Estimates for ideal, clean interfaces

Pm-3m HfRu(110) on P42/nmc HfO2(100)
functional: estimated r2SCAN+rVV10
remark: this method failed a lab check: work of separation
interface separation energy: 2.11 J m⁻²

hexagonal WC(11-20) with a cubic V3Sb(110) overlayer
functional: estimated r2SCAN+rVV10
interface separation energy: 6.07 J m⁻²

rhombohedral KYS2(0001) with a hexagonal PtSn(10-10) overlayer
functional: estimated r2SCAN+rVV10
remark: this method failed a lab check: work of separation
interface separation energy: 0.35 J m⁻²

tetragonal CoGa3(001) with a cubic Sc3InN(100) overlayer
functional: estimated r2SCAN+rVV10
interface separation energy: 2.87 J m⁻²

Al(001)/Li2CO3(001)
functional: estimated r2SCAN+rVV10
remark: this method failed a lab check: a work of adhesion's change between two substrates
work of interfacial separation per unit area: 0.31 J m⁻²

monoclinic HfSe3(001) with a WC-type ZrTe(10-11) overlayer
functional: estimated r2SCAN+rVV10
remark: this method failed a lab check: work of separation
interface separation energy: 1.68 J m⁻²

Fm-3m ErSb(100) on P63mc BeO(10-10)
functional: estimated r2SCAN+rVV10
remark: this method failed a lab check: work of separation
interface separation energy: 0.93 J m⁻²

body-centered cubic Mo(110) with an orthorhombic BaAg2(011) overlayer
functional: estimated r2SCAN+rVV10
interface separation energy: 1.89 J m⁻²

tetragonal SrO2(001) with a cubic Laves phase NdPt2(100) overlayer
functional: estimated r2SCAN+rVV10
remark: this method failed a lab check: work of separation
interface separation energy: 1.94 J m⁻²

P-62m Pt2Ge(11-21) on P63/mmc Ti2AlN(0001)
functional: estimated r2SCAN+rVV10
interface separation energy: 5.05 J m⁻²

tetragonal Mo2B(101) with a cubic LaTe(100) overlayer
functional: estimated r2SCAN+rVV10
interface separation energy: 2.34 J m⁻²

tetragonal Ta2Se(001) with a cubic TaC(100) overlayer
functional: estimated r2SCAN+rVV10
interface separation energy: 0.8 J m⁻²

Rh(111)/brookite-type TiO2(110)
functional: estimated r2SCAN+rVV10
remark: this method failed a lab check: a work of adhesion's change between two substrates
work of interfacial separation per unit area: 1.23 J m⁻²

vacancy-ordered double perovskite Cs2ZrCl6(111) with a hexagonal Re(0001) overlayer
functional: estimated r2SCAN+rVV10
remark: this method failed a lab check: work of separation
interface separation energy: 0.4 J m⁻²

trigonal Sb2Te(0001) with a tetragonal Ta2B(101) overlayer
functional: estimated r2SCAN+rVV10
interface separation energy: 2.42 J m⁻²

tetragonal TaMoN(001) with a B2 SmRh(100) overlayer
functional: estimated r2SCAN+rVV10
interface separation energy: 2.76 J m⁻²

cubic CsPbCl3(110) with an orthorhombic RuB2(110) overlayer
functional: estimated r2SCAN+rVV10
remark: this method failed a lab check: work of separation
interface separation energy: 0.68 J m⁻²

Pmmn Ag3Sn(100) on R-3c InF3(0001)
functional: estimated r2SCAN+rVV10
remark: this method failed a lab check: work of separation
interface separation energy: 0.52 J m⁻²

orthorhombic Sr2Sn(001) with a hexagonal Tc(0001) overlayer
functional: estimated r2SCAN+rVV10
remark: this method failed a lab check: work of separation
interface separation energy: 1.93 J m⁻²

face-centered cubic Pd(100) with a L12 NbRh3(111) overlayer
functional: estimated r2SCAN+rVV10
interface separation energy: 4.31 J m⁻²

orthorhombic perovskite YScO3(100) with a hexagonal MoS2(0001) overlayer
functional: estimated r2SCAN+rVV10
interface separation energy: 0.43 J m⁻²

cubic LaRu2(111) with a cubic Laves phase YRh2(111) overlayer
functional: estimated r2SCAN+rVV10
interface separation energy: 3.9 J m⁻²

Pbcm TlF(100) on P21/m In6S7(001)
functional: estimated r2SCAN+rVV10
interface separation energy: 0.23 J m⁻²

rhombohedral RbYS2(10-14) with an ε-Ni3N(10-11) overlayer
functional: estimated r2SCAN+rVV10
remark: this method failed a lab check: work of separation
interface separation energy: 1.34 J m⁻²